Properties predicted by machine learning (not first-principles results)

Task: estimate the ML-r2SCAN+rVV10 with HSE06 band edges result for a Pm-3n Nb₃Pt(111)/Pnma Ca₂SiO₄(010) Schottky contact, coincidence cell 2 (remark: this method failed a lab check).
Answer: ΦBn 1.46 eV

Task: estimate the ML-r2SCAN+rVV10 with HSE06 band edges result for Cmcm ZrSi(010) on Fm-3m SrO(100) (remark: this method failed a lab check).
Answer: ΦBn 1.70 eV

Q: What does ML-r2SCAN+rVV10 with HSE06 band edges give for a Fm-3m ErAs(100)/P6₃/mmc MoS₂(0001) Schottky contact (remark: this method failed a lab check; 4f levels left out)?
A: The ΦBn is 0.25 eV.

Task: estimate the ML-r2SCAN+rVV10 with HSE06 band edges result for a Pnma NiGe(001)/Pm-3m LaAlO₃(110) Schottky contact (remark: this method failed a lab check).
Answer: ΦBn 1.04 eV

Q: What does ML-r2SCAN+rVV10 with HSE06 band edges give for a Fm-3m Ag(111)/Fm-3m In₂Pt(110) Schottky contact, coincidence cell 2 (remark: this method failed a lab check)?
A: The ΦBn is 0.38 eV.

Task: estimate the ML-r2SCAN+rVV10 with HSE06 band edges result for a Pnma Ni₂Si(001)/Fd-3m La₂Sn₂O₇(100) Schottky contact (remark: this method failed a lab check).
Answer: ΦBn 1.05 eV

Q: What does ML-r2SCAN+rVV10 with HSE06 band edges give for a Fm-3m Ag(111)/Pnma SrCO₃(001) Schottky contact (remark: this method failed a lab check)?
A: The ΦBn is 3.61 eV.

Q: What does ML-r2SCAN+rVV10 with HSE06 band edges give for a Fm-3m Cu(100)/P2₁/c La₂SiO₅(10-1) Schottky contact (remark: this method failed a lab check)?
A: The ΦBn is 2.56 eV.

Q: What does ML-r2SCAN+rVV10 with HSE06 band edges give for a P6/mmm TaB₂(10-12)/Fm-3m NaCl(100) Schottky contact (remark: this method failed a lab check)?
A: The ΦBn is 1.71 eV.

Task: estimate the ML-r2SCAN+rVV10 with HSE06 band edges result for a Pm-3m HoHg(100)/P4/nmm LaCuOS(001) Schottky contact (remark: this method failed a lab check; 4f levels left out).
Answer: ΦBn 1.11 eV

Q: What does ML-r2SCAN+rVV10 with HSE06 band edges give for a Fm-3m LaTe(100)/R3c BiFeO₃(11-20) Schottky contact (remark: this method failed a lab check)?
A: The ΦBn is 0.75 eV.

Q: What does ML-r2SCAN+rVV10 with HSE06 band edges give for a P6₃/mmc Ti₂AlN(0001)/R-3c NdAlO₃(10-11) Schottky contact (remark: this method failed a lab check; 4f levels left out)?
A: The ΦBn is 1.49 eV.

Q: What does ML-r2SCAN+rVV10 with HSE06 band edges give for an I4/mmm NbPd₃(112)/Cmcm Al₂TiO₅(010) Schottky contact (remark: this method failed a lab check)?
A: The ΦBn is 0.74 eV.

Task: estimate the ML-r2SCAN+rVV10 with HSE06 band edges result for an I4₁/amd Mo₂N(101)/P6/mmm Li₃N(10-10) Schottky contact (remark: this method failed a lab check).
Answer: ΦBn 0.04 eV

Q: What does ML-r2SCAN+rVV10 with HSE06 band edges give for a P4/mmm TiAlN₂(001) [rock salt (100)]/Pm-3m KZnF₃(100) Schottky contact (remark: this method failed a lab check)?
A: The ΦBn is 0.52 eV.

Q: What does ML-r2SCAN+rVV10 with HSE06 band edges give for a P6₃/mcm Hf₅Al₃N(10-10)/Amm2 BaTiO₃(010) Schottky contact (remark: this method failed a lab check)?
A: The ΦBn is 0.07 eV.